Surrogate-model predictions for known or invented materials:

- CuP(041) (Cmcm): ML-r2SCAN meta-GGA vacuum work function 5.06 eV
- Zr3ZnMg3 (Cmcm), (001) surface: ML-r2SCAN meta-GGA vacuum work function 3.85 eV
- CoTe$_2$I(010) (P$\bar{1}$): ML-r2SCAN+rVV10 vacuum work function 5.06 eV
- LaNiCd$_2$(131) (Cmcm): ML-r2SCAN meta-GGA vacuum work function 3.52 eV
- Th$_2$TcAl$_3$(11$\bar{2}$4) (P6$_3$/mmc): ML-r2SCAN meta-GGA vacuum work function 3.52 eV
- TiIrSi(101) (Pnma): ML-r2SCAN meta-GGA vacuum work function 4.15 eV
- Zr$_{16}$In$_2$Co$_4$AgIr(11$\bar{2}$3) (R3m): ML-r2SCAN meta-GGA vacuum work function 3.65 eV
- BaYZn$_8$Pt$_2$(11$\bar{2}$2) (P6/mmm): ML-r2SCAN meta-GGA vacuum work function 3.43 eV